These notes report only estimates from a machine-learned model of what the named methods would give, not calculations or measurements. Some random noise has been added.

The predicted neutral-pair binding energy for a pair of adjacent defects in zinc-blende CdTe comprising Se on the Te sublattice and the Ag interstitial, using ML-HSE06, is about 0.0 eV.
In the case of W at an interstitial site immediately neighbouring interstitial C in InP (F-43m), the neutral complex binding energy from ML-HSE06 is 2.65 eV.
With exchange and correlation described by ML-HSE06, the pairwise binding energy for a defect pair in α-Al2O3 with a single S interstitial next to a single Si atom replacing O (remark: all defects neutral) is about 5.0 eV.
The ML-HSE06 data give the neutral-pair binding energy (positive when the pair is more stable than its separate neutral parts) for Na at an interstitial site next to the Hf_Sc substitutional defect in bixbyite Sc2O3 as 0.8 eV.
Note that the ML-HSE06 binding energy (energy released when two neutral defects form a neutral pair) for the 1NN complex of Re occupying one Zn site with Mn substituting for Zn in zinc-blende ZnSe is 1.2 eV.
Based on ML-HSE06, the pair stabilization energy (energy saved by combining two neutral defects into a neutral complex) for substitutional Sb on the O site with interstitial Ni as its nearest neighbour in rutile GeO2 is estimated at 1.83 eV.
The value we adopt for the ML-HSE06 binding energy (neutral pair relative to its separate neutral parts, positive if bound) of the 1NN complex of an interstitial Zr atom with a single Sc atom replacing Mo in bulk 2H-MoS2 is about 2.19 eV.
Going by ML-HSE06, the defect-pair binding energy (all species neutral, positive for attraction) for InP with the Sc_In substitutional defect sitting right next to a vacancy on the P sublattice should be 0.55 eV.
ML-HSE06 neutral-pair binding energy (positive when the pair is more stable than its separate neutral parts) for a defect pair in HfSiO4 (I41/amd) with one Ru atom in an interstitial position next to an extra B atom between lattice sites: 1.0 eV.
We consider Se substituting for Sb as a nearest neighbour of a vacant Sb site in GaSb (F-43m) (remark: all defects neutral), for which the ML-HSE06 defect-pair binding energy is 1.7 eV.
The binding energy (separated minus paired, all defects neutral) that ML-HSE06 assigns to the nearest-neighbour configuration of Ni occupying one Al site and the Ni_i defect in α-Al2O3 is 2.3 eV.
